| crystal | space group | theory | long-wavelength birefringence |
|---|---|---|---|
| MgAlO(AsO₄) | C2/c, #15 | ML-r2SCAN shifted to the HSE06 gap | 0.055 |